Approximate values: calculated results with some random noise added.

Our approximate r²SCAN+rVV10 with HSE06 band edges estimate of the conduction band offset Ec(SnO) − Ec(GaS) for a SnO/GaS van der Waals heterostructure is about 1.29 eV.
Based on approximate r²SCAN+rVV10 with HSE06 band edges, the conduction band offset Ec(MoSe2) − Ec(BiTeCl) for MoSe2 on BiTeCl is estimated at about 1.65 eV.
In the approximate r²SCAN+rVV10 with HSE06 band edges description of MoTeSe on ZrSSe, the conduction band offset Ec(MoTeSe) − Ec(ZrSSe) is 0.73 eV.
The table lists the approximate r²SCAN+rVV10 with HSE06 band edges conduction band offset Ec(PtTeS) − Ec(ZrS2) for a PtTeS/ZrS2 van der Waals heterostructure as about 0.25 eV.
